Within ML-r2SCAN meta-GGA, La2ZnO4 (Cmce) is found to have a mean κ_lat at 300 K with no phonon–isotope scattering (r2SCAN phonon BTE) of 2.53 W/(m K).